All values below are estimates from a machine-learned model of what the named method would give, not calculations or measurements. Some random noise has been added.

Property: segregation energy per dopant atom; system: B substituting for Si at the Y (hcp)/Si(110) interface (remark: an idealized interface); ML-estimated r2SCAN value: -1.01 eV.
Property: interface segregation energy (lowest-energy interface site minus semiconductor bulk site); system: Nb at an interstitial site at the Cd/Si(111) interface (remark: an idealized interface); ML-estimated r2SCAN value: -0.8 eV.
Density functional theory with ML-estimated r2SCAN puts the segregation energy (dopant energy at the best interface site minus that inside the semiconductor) for Mg on the Si sublattice located at the Si(111)/Ni5Ga3 boundary (remark: an idealized interface) at -2.9 eV.
The ML-estimated r2SCAN prediction for the best-site segregation energy of an extra Pt atom between lattice sites at the interface that Si(001) forms with Pt (remark: an idealized interface) is -2.35 eV.
The segregation energy (best interface site versus semiconductor bulk, negative values favour pile-up) for an extra H atom between lattice sites where amorphous Al0.6Nd0.4O1.5 meets Si(001) (remark: an idealized interface; a learned potential made the glass), according to ML-estimated r2SCAN, is -1.3 eV.
ML-estimated r2SCAN predicts the dopant segregation energy (positive if the dopant prefers the semiconductor interior to every interface site) for the amorphous B0.9Hf0.1O1.55/Si(001) interface with the H_i defect (remark: an idealized interface; a learned potential made the glass) to be about -0.5 eV.
The entry for one C atom in an interstitial position at the boundary between Si(001) and a film of RuO2 (rutile type) (remark: an idealized interface) records the ML-estimated r2SCAN segregation energy (minimum dopant energy over interface sites minus its energy within the semiconductor) as -4.2 eV.
For reference, the ML-estimated r2SCAN interfacial segregation energy (energy at the preferred interface site, taking the semiconductor interior as zero) for the Yb3Si5 (AlB2 type with ordered vacancies)/SiGe(001) interface with interstitial Au (remark: an idealized interface) is about -3.85 eV.
